Estimated by a model fitted to DFT

Q: What does ML-estimated r²SCAN+rVV10 give for a L12 NbRh₃ (111)/cubic Si (100) junction (remark: this method failed a lab check: work of separation)?
A: The work of interfacial separation is 3.7 J/m².

Q: What does ML-estimated r²SCAN+rVV10 give for a L12 HfIr₃ (111)/CsCl-type SmRh (111) junction?
A: The work of interfacial separation is 4 J/m².

Task: estimate the ML-estimated r²SCAN+rVV10 result for an orthorhombic Sr₃As₄ (110)/tetragonal AgLaOS (102) junction.
Answer: work of interfacial separation 0.9 J/m²

Task: estimate the ML-estimated r²SCAN+rVV10 result for the Al (111)–CeO₂ (110) interface (remark: this method failed a lab check: a work of adhesion's change between two substrates).
Answer: work of separation (WoS) 1.9 J/m²

Task: estimate the ML-estimated r²SCAN+rVV10 result for a NaTl-type LiGa (111)/tetragonal V₈N (100) junction.
Answer: work of interfacial separation 2.8 J/m²

Task: estimate the ML-estimated r²SCAN+rVV10 result for a cubic MgS (100)/cubic BaO (100) junction.
Answer: work of interfacial separation 0.4 J/m²

Task: estimate the ML-estimated r²SCAN+rVV10 result for a hexagonal WC (101̄0)/tetragonal BaHfN₂ (001) junction (remark: this method failed a lab check: work of separation).
Answer: work of interfacial separation 1.3 J/m²

Q: What does ML-estimated r²SCAN+rVV10 give for a C15 ZrW₂ (100)/B2 VTc (110) junction?
A: The work of interfacial separation is 4.9 J/m².